Estimated by a model fitted to DFT

When tetragonal Sn(110)/rhombohedral GeSb2Te4(0001) is calculated with ML-predicted r2SCAN+rVV10 (remark: this method failed a lab check: work of separation), the ideal work of separation (W_sep) is 0.4 J/m². When CdI2-type PdTe2(0001)/MgCu2-type ScNi2(111) is calculated with ML-predicted r2SCAN+rVV10, the ideal work of separation (W_sep) is 2.7 J/m². We ran ML-predicted r2SCAN+rVV10 on B2 PrCd(110)/TaN(10-10) (P-6m2) and found that its ideal work of separation (W_sep) is 2.2 J/m². When cubic BaF2(110)/cubic MgSe2(100) is calculated with ML-predicted r2SCAN+rVV10, the ideal work of separation (W_sep) is 0.6 J/m². We ran ML-predicted r2SCAN+rVV10 on anti-ThCr2Si2-type Gd2BiO2(001)/hexagonal Ta2AlC(0001) and found that its ideal work of separation (W_sep) is 3.4 J/m². When tetragonal TaRu(110)/zircon-type HfSiO4(101) is calculated with ML-predicted r2SCAN+rVV10 (remark: this method failed a lab check: work of separation), the ideal work of separation (W_sep) is 2.2 J/m². When CrSi2-type NbGe2(10-10)/cubic GaAs(110) is calculated with ML-predicted r2SCAN+rVV10 (remark: this method failed a lab check: work of separation), the ideal work of separation (W_sep) is 1.5 J/m². We ran ML-predicted r2SCAN+rVV10 on trigonal Sb2Te(0001)/face-centered cubic Al(111) and found that its ideal work of separation (W_sep) is 0.7 J/m².